Values estimated by a neural network for real and hypothetical materials (not first-principles results).

We ran ML-r²SCAN on SrAm2MnS5 in I4/mcm (remark: without LO-TO splitting) and found that its highest-frequency Γ mode without LO–TO splitting is 368 1/cm.

When ordered Cs0.5Na0.5Br in P4/nmm is calculated with ML-r²SCAN+rVV10 (remark: without LO-TO splitting), the highest-frequency Γ mode without LO–TO splitting is 187 1/cm.

We ran ML-r²SCAN+rVV10 on K3Ag3Sb2 in R-3m (remark: without LO-TO splitting) and found that its highest-frequency Γ mode without LO–TO splitting is 200 1/cm.

When Na3PS3 in P2_13 is calculated with ML-r²SCAN+rVV10 (remark: without LO-TO splitting), the highest-frequency Γ mode without LO–TO splitting is 498 1/cm.

When Sc2OsPb in R32 is calculated with ML-r²SCAN (remark: without LO-TO splitting), the highest-frequency Γ mode without LO–TO splitting is 254 1/cm.

We ran ML-PBEsol+U on La2CdNi2P2O11 in C2 (remark: without LO-TO splitting) and found that its highest-frequency Γ mode without LO–TO splitting is 1016 1/cm.

When Sc3GeN2 in P-3m1 is calculated with ML-r²SCAN (remark: without LO-TO splitting), the highest-frequency Γ mode without LO–TO splitting is 563 1/cm.

We ran ML-r²SCAN+rVV10 on POF in P2_1 (remark: without LO-TO splitting) and found that its highest-frequency Γ mode without LO–TO splitting is 958 1/cm.